Learned estimates of DFT results for real and hypothetical materials:

Calculations on YNb15B16 (No. 35) with ML-r²SCAN yield an imaginary dielectric function ε_2 (interband only) at 0.75 eV of 42.6.
Calculations on ZrRhAuIn (No. 119) with ML-r²SCAN yield an imaginary dielectric function ε_2 (interband only) at 0.75 eV of 37.9.
Calculations on EuV3Zn6Fe3Cu12 (No. 123) with ML-r²SCAN yield an imaginary dielectric function ε_2 (interband only) at 0.75 eV of 56.
Calculations on Ag7In2Zn2 (No. 12) with ML-r²SCAN yield an imaginary dielectric function ε_2 (interband only) at 0.75 eV of 55.
With ML-r²SCAN, we obtain for TiNbCrGa (No. 99) an imaginary dielectric function ε_2 (interband only) at 0.75 eV of 36.0.
With ML-r²SCAN, we obtain for La3Cu3Bi (No. 25) an imaginary dielectric function ε_2 (interband only) at 0.75 eV of 40.5.
Calculations on La4MnCTe (No. 63) with ML-r²SCAN yield an imaginary dielectric function ε_2 (interband only) at 0.75 eV of 29.7.
With ML-r²SCAN, we obtain for Sc3RhPt2 (Cmmm) an imaginary dielectric function ε_2 (interband only) at 0.75 eV of 16.1.
Calculations on Y4RhGa2Al (R-3m) with ML-r²SCAN yield an imaginary dielectric function ε_2 (interband only) at 0.75 eV of 36.9.
Calculations on YIrC2 (No. 9) with ML-r²SCAN yield an imaginary dielectric function ε_2 (interband only) at 0.75 eV of 8.5.
Calculations on TaFe6Sb (No. 123) with ML-r²SCAN yield an imaginary dielectric function ε_2 (interband only) at 0.75 eV of 47.6.
Calculations on VPd6Sn (No. 123) with ML-r²SCAN yield an imaginary dielectric function ε_2 (interband only) at 0.75 eV of 52.